Approximate values from a learned model

With ML-DFT-r2SCAN, we obtain for Zr₅V₆Zn₃Te₁₂S₈ [No. 225] an optical reflectivity R at 633 nm of 34.6 %.
With ML-DFT-r2SCAN, we obtain for CaZnSi2O6 [P2] (at 300 K) a percent of lattice heat conduction due to interband phonon tunneling of 10.9.